Neural-network predictions for possibly hypothetical materials (not first-principles results).

Within ML-r2SCAN and PBEsol+U, Li5AlSe4 (space group P-42m) is found to have a magnitude of the hydrostatic piezoelectric coefficient dh of 0.04 pC/N.

Within ML-r2SCAN+U and HSE06, Ra2NiWO6 (space group P1) is found to have a magnitude of the hydrostatic piezoelectric coefficient dh of 2.55 pC/N.

Sr3Y10O19 (space group P42cm) was studied in ML-r²SCAN, where its magnitude of the hydrostatic piezoelectric coefficient dh equals 0.74 pC/N.

Within ML-r²SCAN, SrCa3DyInS7 (space group Cc) is found to have a magnitude of the hydrostatic piezoelectric coefficient dh of 5.62 pC/N.

Within ML-r²SCAN, CaLaBaNbO6 (space group Pc) is found to have a magnitude of the hydrostatic piezoelectric coefficient dh of 1.30 pC/N.

Within ML-r²SCAN, LuNb3O9 (space group C2) is found to have a magnitude of the hydrostatic piezoelectric coefficient dh of 18.27 pC/N.

Sr2TiSi2O8 (space group P4bm) was studied in ML-r²SCAN, where its magnitude of the hydrostatic piezoelectric coefficient dh equals 6.62 pC/N.

Sc6Zn3Sn8Au3 (space group P21) was studied in ML-r²SCAN, where its magnitude of the hydrostatic piezoelectric coefficient dh equals 2.51 pC/N.

Within ML-r²SCAN, BiWIrO6 (space group C2) is found to have a magnitude of the hydrostatic piezoelectric coefficient dh of 29.54 pC/N.

GdZrSbO6 (space group Pc) was studied in ML-r²SCAN, where its magnitude of the hydrostatic piezoelectric coefficient dh equals 2.02 pC/N.

MgAl2Te4 (space group I-4) was studied in ML-r2SCAN+rVV10 and r2SCAN, where its magnitude of the hydrostatic piezoelectric coefficient dh equals 0.04 pC/N.

Within ML-r²SCAN, Y2Ag2O2TeS (space group P4mm) is found to have a magnitude of the hydrostatic piezoelectric coefficient dh of 0.82 pC/N.